hexagonal AlN(101̄0) on cubic GaP(110) / ML-r2SCAN+rVV10 / interface dipole: -0.8 eV
CCa₂CuNi [P4/mmm] / ML-r2SCAN / reflectance (550 nm): 50 %
As₂CoU [P4/nmm] / ML-r2SCAN / sunlight absorbed by an opaque piece: 44 %
Pb₄Pt₄Rb₃ [I4̄3m] / ML-r2SCAN / density: 10 g/cm³